Estimates, from a fitted model

For each compound: ML-estimated hardness [GPa]; ML-estimated bulk modulus [GPa]; ML-estimated formation enthalpy [eV/atom]
BePr, 2.15, 50, -0.06
AlLaB, 5.9, 80, -0.46
Tm0.27Zr0.73B2, 19.8, 220, -1.01
TaNbCe, 2.31, 90, -0.02
CoN2 (cobalt dinitride), 17.5, 230, 0.24
Rh11Dy3B4, 6.9, 190, -0.71
Ni2Co2B6As3, 10.5, 170, -0.19
Ta0.97Mn0.03, 2.06, 210, -0.02
Rb2TiCu2Se0.4S3.6, 2.65, 35, -1.19
Al3Sc0.9Ta0.1, 1.91, 90, -0.46
Y3Cu3Te4, 2.78, 52, -1.01
SmErHf, 1.15, 53, -0.06
LaMg0.9506Be0.0194Bi2, 1.61, 50, -0.78
ZrCo3, 5.4, 170, -0.29
Re14Y2Ge, 10.4, 280, -0.09
CuBiAl2S5, 2.67, 54, -0.88